Calculated results with some random noise added

approximate HSE06 predicts that the Y_{Hf}–Hᵢ pair in o-HfO₂ (#29) has a binding energy (positive if they attract) (Y_Hf(-1) + H_i(+1) → Y_Hf–H_i(0)) of -0.04 eV.